| Compound | Symmetry | Case | Functional | Formation energy E_f [eV] |
|---|---|---|---|---|
| triclinic SrCoP2O7 | P-1 | neutral O vacancy, at the O-rich extreme | ML-r2SCAN+U | 4.63 |
| monoclinic BaTlN3 | C2/m | neutral Ba vacancy, at the Ba-rich extreme | ML-r²SCAN | 3.84 |
| Lu2WO6 | C2/c | neutral W vacancy, W-rich | ML-r²SCAN | 14.22 |
| ScTa3N6 | P21/m | neutral Ta vacancy, Ta-rich | ML-r²SCAN | 7.69 |